crystal & space group & system & functional & remark & result \\
\hline
CaTi0.5Ge0.5O3/YAlO3 on Sr0.5Pb0.5TiO3(001) & - & - & an ML model of a dielectric-dependent hybrid + SOC & this method failed a lab check & conduction band offset ΔE$_c$ (positive if lower in the first layer) 2.16 eV \\
Si-Al-Y-O glass (cation ratio Si:Al:Y = 71:17:12) & - & - & ML-r2SCAN+rVV10 & a learned potential made the glass & mass density ρ$_m$ 2.70 g cm⁻³ \\
amorphous hafnium silicon tantalum oxide (Hf$_{0.5}$Si$_{0.29}$Ta$_{0.21}$O$_{2.105}$) & - & - & ML-DFT (r2SCAN) & a learned potential made the glass & low-frequency dielectric constant 12.4 \\
Ba$_2$HgGe & Fm-3m & paired Ba-on-Hg and Hg-on-Ba antisites, charge: 0 & ML-r2SCAN+rVV10 & - & formation energy of a close antisite pair 1.97 eV \\
NbCo4Sn4Mo3O24 & P4/n & - & ML-r2SCAN+U & - & ΔH$_f$ -1.86 eV/atom \\
MnPdRuSe$_4$ & Cm & - & ML-DFT (r2SCAN) & - & shear modulus G 29.9 GPa \\
Ac$_2$NI$_2$Cl & Ibam & - & ML-r2SCAN+rVV10 & - & estimated energy gap 3.02 eV \\
cubic ZrN(100) with a cubic Ti$_3$AlC(100) overlayer & - & - & ML-r2SCAN+rVV10 & this method failed a lab check & interface separation energy 3.13 J/m^2 \\
HfSi contact to GaSb(100) & - & - & ML-DFT (r2SCAN) & - & specific interface energy γ$_i$ 1.18 J/m^2 \\
ZnV2O6 & C2/m & F on O's site, in the growth that favours it most & ML-r2SCAN with HSE06 band edges & further charges may be stable & formation energy ΔE$_f$ with the Fermi level at the center of the bandgap -0.24 eV \\
P63/mmc ScTe(10-11) on P63/mmc AuSn(10-10), fit 4 & - & - & ML-r2SCAN+rVV10 & this method failed a lab check & interface separation energy 1.62 J/m^2 \\
ZnAl2Te4 & I-4 & neutral Te vacancy, Te-rich & ML-r2SCAN+rVV10 & - & defect formation enthalpy ΔH$_f$ 2.92 eV \\
a-BSiON (19.6 at.% B, 18.1 at.% Si, 55.4 at.% O and 6.8 at.% N) & - & - & ML-r2SCAN+rVV10 & a learned potential made the glass & elastic modulus (E) 49.1 GPa \\
cubic TiW(111) [bcc (111)] on top of cubic CeO$_2$(111) & - & - & ML-r2SCAN+rVV10 with HSE06 band edges & this method failed a lab check & n-type Schottky barrier 0.75 eV \\
amorphous titanium germanium zinc silicon oxide (Ti$_{0.47}$Ge$_{0.38}$Zn$_{0.1}$Si$_{0.05}$O$_{1.9}$) & - & - & ML-r2SCAN+rVV10 & a learned potential made the glass & mass density ρ$_m$ 4.00 g cm⁻³ \\
CdIn$_2$GeN$_4$ & Pmc2$_1$ & - & ML-r2SCAN+rVV10 & - & bulk modulus 155 GPa \\
Ag$_3$SbSe$_4$ & I-42m & Ag vacancy diffusion, ion charge: 1, path: the easiest & ML-HSE06 on a learned potential's paths & - & barrier height for migration 0.40 eV \\
Dy$_8$Mg$_2$Cr$_3$Cu$_3$S$_{20}$ & P6$_3$mc & - & ML-hybrid DFT (HSE06) & 4f levels left out & estimated energy gap 1.12 eV \\
RbAsO$_3$ & P2$_1$2$_1$2$_1$ & (001) surface plane, from the bulk band edges & ML-hybrid DFT (HSE06) & - & ionization potential 7.63 eV \\
ZnTe/Cd0.25Mg0.75Se0.625Te0.375 on Hg0.25Mg0.75Se(110) & - & - & ML-HSE06 + SOC & this method failed a lab check & valence band offset ΔE$_v$ (positive if lower in the second layer) 0.86 eV \\
Rh$_2$Sb$_3$ & P6$_3$/mmc & - & ML-DFT (r2SCAN) & - & shear modulus G 38.0 GPa \\
Zn in the Pt matrix (T = 900 K) & - & - & ML-DFT (r2SCAN) & - & ΔG$_{seg}$ at grain boundaries 0.02 eV \\
a-SiScON (31.3 at.% Si, 6.9 at.% Sc, 39.6 at.% O and 22.3 at.% N) & - & - & ML-DFT (r2SCAN) & a learned potential made the glass & formation energy -2.28 eV/atom \\
InGa4As5 & Cmc21 & (510) surface & ML-DFT (r2SCAN) & - & ionization potential 5.16 eV \\
ZrCu$_5$ contact to AlGaN$_2$(000-1) & - & - & ML-r2SCAN with HSE06 band edges & this method failed a lab check & n-type Schottky barrier 1.95 eV \\
β-Al1.25In0.5Ga0.25O3/β-Al0.5In0.5GaO3 on β-Al0.75In0.5Ga0.75O3(010) & - & - & an ML model of a dielectric-dependent hybrid + SOC & this method failed a lab check & conduction band offset ΔE$_c$ (positive if lower in the first layer) -0.48 eV \\
junction between β-Ga$_2$O$_3$ and β-(Al$_x$Ga$_{1-x}$)$_2$O$_3$ (x = 0.625) on β-AlGaO$_3$(001) & - & - & an ML model of a dielectric-dependent hybrid + SOC & this method failed a lab check & valence band offset ΔE$_v$ (positive if lower in the second layer) 0.20 eV \\
tetragonal PrOCl(001)/cubic KBr(100) junction, coincidence cell 2 & - & - & ML-r2SCAN+rVV10 with HSE06 band edges & 4f levels left out & valence band offset ΔE$_v$ (positive if lower in the substrate) -0.76 eV \\
junction between BaSnO$_3$ and KNbO$_3$ on BaZrO$_3$(001) & - & - & an ML model of a dielectric-dependent hybrid + SOC & this method failed a lab check & valence band offset ΔE$_v$ (positive if lower in the second layer) -0.58 eV \\
InIrO$_4$ & I4$_1$md & (114) surface plane & ML-DFT (r2SCAN) & - & surface energy 1.37 J/m^2 \\
Y$_6$Al$_4$Ga$_9$CuAu$_3$ & P-3m1 & (11-20) surface plane & ML-DFT (r2SCAN) & - & E$_{ad}$ of C using r²SCAN 2.44 eV \\
Sn$_2$MgO$_5$ & Cmcm & - & ML-DFT (r2SCAN) & - & shear modulus G 65 GPa \\